Throughout this document, values are a machine-learned model's estimates of what the named functional would produce, not calculations or measurements. Some random noise has been added.

For a system consisting of F on Si's site next to interstitial Cr in diamond cubic Si (Fd-3m), the ML-hybrid DFT (HSE06) association energy for neutral pair from neutral constituents (positive means attraction) is 2.8 eV.
The ML-hybrid DFT (HSE06) functional places the Eb (positive = bound) for neutral defects for Cd on Si's site next to interstitial C in zinc-blende SiGe (F-43m, an ordered alloy) at 0.8 eV.
For a system consisting of the vacancy-dopant cluster N4V in diamond-cubic Ge (Fd-3m) after capturing an extra O atom between lattice sites, the ML-hybrid DFT (HSE06) capture energy (drop in energy on adding one neutral interstitial to the neutral cluster) is about 1.37 eV.
In the case of the complex formed when interstitial Mn joins the Sn3V cluster in diamond cubic silicon, the incremental binding energy (separate cluster and interstitial minus the combined complex, all neutral) from ML-hybrid DFT (HSE06) is about 2.05 eV.
